# Values estimated by a neural network for known or invented materials

| compound | space group | theory | predicted energy gap [eV] |
|---|---|---|---|
| La$_{5}$Th$_{2}$O$_{12}$ | C2/m | ML-r2SCAN meta-GGA | 0.59 |
| Sc$_{2}$Ca$_{3}$Ag$_{2}$Au | P$\bar{4}$m2 | ML-r2SCAN meta-GGA | 0.00 |
| W3S7 | Pmmn | ML-r2SCAN+rVV10 | 0.57 |
| Na$_{3}$SrBiZrTe$_{3}$ | P2$_{1}$ | ML-r2SCAN meta-GGA | 1.49 |
| Ti2FeGe3 | P4/mmm | ML-r2SCAN meta-GGA | 0.00 |
| ScMnSi$_{2}$ | Pmmn | ML-r2SCAN meta-GGA | 0.00 |
| Ba6Y2Mn5Al4Ir12 | R-3m | ML-r2SCAN meta-GGA | 0.00 |
| MgScFe$_{2}$Au$_{4}$ | I$\bar{4}$ | ML-r2SCAN meta-GGA | 0.00 |
| La$_{8}$V$_{6}$Ge$_{3}$Ru$_{2}$ | Cm | ML-r2SCAN meta-GGA | 0.00 |
| Cs3YPo2S6 | Fmm2 | ML-r2SCAN+rVV10 | 1.02 |
| Ba$_{7}$Cu$_{5}$ | C2/m | ML-r2SCAN meta-GGA | 0.00 |
| KAlBi | Pbcm | ML-r2SCAN meta-GGA | 0.00 |
| Sr$_{3}$In$_{2}$Zn$_{7}$ | R$\bar{3}$m | ML-r2SCAN meta-GGA | 0.00 |
| BiSc4Te3 | P-3m1 | ML-r2SCAN+rVV10 | 0.00 |
| La$_{2}$Ga$_{2}$Cu$_{5}$SiPd$_{4}$ | P4mm | ML-r2SCAN meta-GGA | 0.00 |
| Y$_{3}$ScAu$_{4}$ | P4/mmm | ML-r2SCAN meta-GGA | 0.00 |
| Cs$_{3}$Re$_{2}$OCl$_{10}$ | P$\bar{1}$ | ML-r2SCAN+rVV10 | 0.42 |
| Sr$_{2}$CeNb$_{2}$N$_{6}$ | I4/mmm | ML-r2SCAN meta-GGA | 0.88 |
| LaCd2Sb2 | P-3m1 | ML-r2SCAN+rVV10 | 0.00 |
| Cs$_{2}$SnF$_{4}$ | Pnma | ML-r2SCAN meta-GGA | 4.10 |
| Zr$_{10}$TaWN$_{12}$ | P6$_{3}$/m | ML-r2SCAN meta-GGA | 0.00 |
| Pd$_{2}$MnO$_{3}$Br | P4/nmm | ML-r2SCAN+U+rVV10 | 0.00 |
| Ca$_{2}$NiScZn | Imm2 | ML-r2SCAN meta-GGA | 0.00 |
| TaMn$_{12}$ | I4/mmm | ML-r2SCAN meta-GGA | 0.00 |
| AlHfTaO$_{6}$ | P4$_{2}$nm | ML-r2SCAN meta-GGA | 3.45 |
| La4MnO7 | C2/m | ML-r2SCAN meta-GGA | 1.46 |
| zinc indium selenide | I$\bar{4}$ | ML-r2SCANh | 2.05 |
| Sr$_{3}$Se$_{2}$H | Immm | ML-r2SCAN meta-GGA | 0.00 |
| BaGa4Ge2 | P42/mnm | ML-r2SCAN meta-GGA | 0.00 |
| Au$_{2}$Bi$_{3}$ | P6$_{3}$/mmc | ML-r2SCANh | 0.00 |
| Sr$_{8}$Ga$_{3}$Bi$_{2}$Se$_{3}$ | P1 | ML-r2SCAN+rVV10 | 0.00 |
| Zr$_{3}$Sc$_{3}$C$_{2}$N$_{2}$ | C2/m | ML-r2SCAN meta-GGA | 0.00 |